Surrogate-model predictions

4H-SiC (space group P63mc), first-neighbour pair formed by one Ag atom in place of a host Si atom and Cl at a site normally held by C
functional: ML-estimated HSE06
fixed-charge binding energy (q = -1): 3.95 eV

CuAu-I ordered GaInAs2 (space group P-4m2, no. 115), complex of lithium incorporated on the indium sublattice and a vanadium interstitial, an ordered alloy
functional: estimated HSE06
E_bind for Li(In)^-2 + vanadium(i)^+2 ⇌ (Li(In)–vanadium(i))^0 (energy cost of separating the pair): 1.76 eV